Values estimated by a neural network for real and hypothetical materials (not simulated directly):

[ML-RPBE] Th2Si3(130) slab (Imm2): adsorption energy of H by RPBE = -0.4 eV
[ML-HSE06 hybrid DFT] GdZr6N9 (Cmcm): estimated band gap = 1.0 eV
[ML-r²SCAN with HSE06 band edges] HgBeS2 (Pna21), interstitial hydrogen, growth conditions giving the lowest defect formation energy (remark: further charges may be stable): formation energy with Fermi level in mid gap = 1.3 eV
[ML-HSE06 hybrid DFT] Rb2CO3 (C2/c), I on O's site (remark: further charges may be stable): transition level above valence band (0/-1) = 3.4 eV
[ML-r2SCAN meta-GGA] Sc3Se4F(100) slab (C2/c): surface energy = 0.4 J/m²
[ML-r²SCAN+rVV10] Mg4Sr11Te16 (P4/mmm): bulk modulus = 35 GPa
[ML-r2SCAN meta-GGA] Mg4RhCu (P4/mmm): resistivity at 300 K = 8 μΩ cm
[ML-r²SCAN+rVV10 with HSE06 band edges] Cu(111)/SrMoO4(112) interface: electron barrier = 1.1 eV
[ML-r²SCAN with HSE06 band edges] Li3BN2 (P21/c), carbon incorporated on the nitrogen sublattice (remark: further charges may be stable): transition level above valence band (0/-1) = 1.8 eV
[ML-r2SCAN meta-GGA] Cs4NiPdSbP3 (Amm2): shear modulus = 8 GPa
[ML-r2SCAN meta-GGA] Ra2KIO6 (Fm-3m): hole mass = 4 m_e
[ML-r²SCAN+rVV10] Al5As3SeS2 (Imm2): hole mass = 0.8 m_e
[ML-r²SCAN+U] KNaTiF6 (P63/mmc): formation energy = -3.5 eV per atom
[ML-r2SCAN meta-GGA] PdPt2Zn3 (P4/mmm): shear modulus = 66 GPa
[ML-HSE06 hybrid DFT] Al4ZrO8 (C2/m): formation energy = -3.2 eV per atom
[ML-HSE06 hybrid DFT] YScS (P1): estimated band gap = 0.0 eV
[ML-r²SCAN+U+rVV10] TiWO5 (Cmcm): shear modulus = 54 GPa
[an ML model of a learned potential] amorphous Ge11As16Se73: density = 4.1 g/cm³
[ML-r2SCAN meta-GGA] Mg32C15P (Im-3m): estimated band gap = 0.0 eV
[ML-HSE06 hybrid DFT] AuAlSe2 (I-42d), Se on Al's site (remark: further charges may be stable): transition level above valence band (0/-1) = 0.7 eV
[ML-r2SCAN meta-GGA] RuMn (Pm-3m), single Mn ↔ Ru site swap, charge: 0: energy to exchange two nearby atoms = 0.6 eV
[ML-r²SCAN+rVV10] YBi3Se6 (P21/m), at 300 K: isotopically pure lattice thermal conductivity = 0.9 W/(m K)
[ML-r2SCAN meta-GGA] LuTi30C31 (R-3): bulk modulus = 256 GPa
[ML-HSE06 + spin-orbit coupling] CdS0.625Te0.375–Hg0.5625Cd0.4375Te heterointerface on ZnTe(001) (remark: this method failed a lab check): hole barrier from the first layer into the second = -0.9 eV
[ML-r²SCAN+rVV10] Ca2CdP2(010) slab (Cmc21): ionization potential = 3.6 eV
[ML-r²SCAN+rVV10 with HSE06 band edges] NaDySe2 (R-3m), fluorine incorporated on the selenium sublattice, growth conditions giving the lowest defect formation energy (remark: further charges may be stable): formation energy with Fermi level in mid gap = 0.1 eV
[ML-HSE06 hybrid DFT] AgInTeS (Cc), interstitial hydrogen (remark: further charges may be stable): transition level above valence band (+1/0) = 1.2 eV
[ML-HSE06 hybrid DFT] Ra3AlO3NH2 (Pnma): estimated band gap = 4.3 eV
[ML-r²SCAN+rVV10] Ir(111)/MgB2(10−11) interface (remark: this method failed a lab check): work of separation = 4.0 J/m²
[ML-r²SCAN+rVV10] LaCu2Sb2(110) slab (Cmcm): surface energy = 1.0 J/m²
[ML-r2SCAN meta-GGA] LaCoRuAs2 (Cm): formation energy = -0.8 eV per atom
[an ML model of a dielectric-dependent hybrid + spin-orbit coupling] LaScO3–CaHf0.5Sn0.5O3 heterointerface on Ba0.5Sr0.5TiO3(001) (remark: this method failed a lab check): hole barrier from the first layer into the second = 0.8 eV